Rough figures, taken from calculations and perturbed at random.

With exchange and correlation described by approximate r²SCAN, the segregation energy at the deepest site for O solute in Ag at 850 K is about -0.70 eV.
At the approximate r²SCAN level, the metastable transition level above valence band (-1/-2) for the (O(i) + Ge(Y)) complex in C-type yttrium oxide (remark: Ge_Y–O_i(-1) is lower with its parts further apart) is about 3.06 eV.
Within approximate r2SCAN+rVV10 with HSE06 band edges, the hole barrier from the lower sheet into the upper for InOBr on HfNCl (remark: this method failed a lab check: barrier for holes) comes to about 0.29 eV.
Question: For O hopping between interstitial positions in zincblende zinc telluride (-2 charge state), what is the migration barrier (in all three dimensions) in approximate r²SCAN? Answer: about 1.77 eV.
If you need the hole barrier for Y3Si5 on AlN(0001) (remark: this method failed its lab check), approximate r2SCAN with HSE06 band edges gives about 3.3 eV.
Turning to Au hopping between interstitial positions in corundum alumina (-1 charge state) (remark: In r2SCAN a form with the displaced host atom further from the guest, or the host further rearranged, lies up to 0.1 eV below the lowest compact form), the approximate r²SCAN migration barrier (in all three dimensions) amounts to 0.92 eV.
Method: approximate HSE06; property: energy relative to the main interface site (in place of Ge, in the first atomic layer of Si0.75Ge0.25); structure: N_Ge or N_Si at the Si0.75Ge0.25/Si(110) interface (1.19×10¹⁴ per cm²) (remark: another sort of site lies lower; the alloy is an ordered stand-in); value: about 0.03 eV.
Turning to Zn0.125Cd0.875Te/Cd0.4375Mg0.5625Te on CdTe(001), the approximate HSE06+SOC electron barrier from the first layer into the second amounts to about 0.49 eV.
Here the segregation energy from the bulk for the Ga-doped a-Co0.50Si0.50/Si contact (sample 2, dopant on Si site 1 in plane 4, with 4 Si neighbors) is given by approximate r2SCAN (Ansatz, unrelaxed) as 0.13 eV.
We report the approximate r²SCAN solute-vacancy binding energy (positive if they attract) for Zn migration by the vacancy mechanism in Ta (Im-3m, bcc, on Ta's site, paired with a vacancy of Ta) as about 0.4 eV.
Within approximate HSE06, the binding energy (positive if they attract) (between neutral defects) for N on P's site next to Te on P's site in zinc-blende GaP (F-43m) comes to -0.04 eV.
